Surrogate-model predictions

perovskite Ti₃AlN(110)/tetragonal tantalum arsenide (101) junction; ML-estimated r2SCAN+rVV10; work of separation (WoS): 3.84 J m⁻²
CsCl-type TmTl(111)/cubic erbium antimonide (100) junction; ML-estimated r2SCAN+rVV10; work of separation (WoS): 1.48 J m⁻²
L12 NbIr₃(110)/hexagonal strontium(0001) junction; ML-estimated r2SCAN+rVV10; work of separation (WoS): 3.23 J m⁻²
cubic cobalt disilicide (110)/tetragonal Nb₅Ge₃(110) junction; ML-estimated r2SCAN+rVV10; work of separation (WoS): 4.32 J m⁻²